Compound; Symmetry; Theory; Bare conduction-electron plasma energy E_p [eV]
As1 O3 Te4 Y8; R-3m; ML-r²SCAN+rVV10; 2.13
ScFe3Co2; P6/mmm; ML-r²SCAN; 4.68